C12H13ClN2Se4 (space group P21) | ML-r2SCAN+rVV10 | electron effective mass: 4 electron masses
Mg5LaSb9Se9S11 (space group P1) | ML-r²SCAN | shear modulus: 12 GPa
I4/mmm NbGa3(112) on P4/nmm BiOF(001) | ML-r2SCAN+rVV10 with HSE06 band edges (remark: this method failed a lab check) | electron barrier: 0.5 eV
Pb(111)/single-layer GaS junction | ML-r2SCAN+rVV10 with HSE06 band edges (remark: this method failed a lab check) | electron barrier: 0.5 eV
amorphous 66.7GeO2–21.2BaO–5.8Bi2O3–6.3TiO2 (mol%) | ML-r2SCAN with HSE06's shift (remark: a learned potential made the glass; this method failed a lab check) | predicted Tauc gap: 4.4 eV
ZnGd2Se4O16 (space group P-1), (001) face | ML-r²SCAN | adsorption energy of H2O by r2SCAN: -1.1 eV
NiTeO4 (space group P2/c), Ni migration by the vacancy mechanism, charge: 2, path: the easiest | ML-HSE06 on a learned potential's paths | migration barrier: 2.1 eV
Ruddlesden–Popper In2La2BaO7, Sn_In | ML-HSE06 (remark: further charges may be stable) | transition level above valence band (+1/0): 4.0 eV
Al2Rh (space group I4/mmm), (103) face | ML-r²SCAN | adsorption energy of NH3 by r2SCAN: -1.0 eV
ZnNiCaGe2 (space group I-4m2), (118) face | ML-r²SCAN | surface energy: 1.0 J/m²
La3PoPt3 (space group Pbcm) | ML-r²SCAN (remark: without LO-TO splitting) | highest zone-center phonon: 148 cm⁻¹
NbHf (space group P4/nmm), (110) face | ML-r²SCAN | adsorption energy of F by r2SCAN: -2.6 eV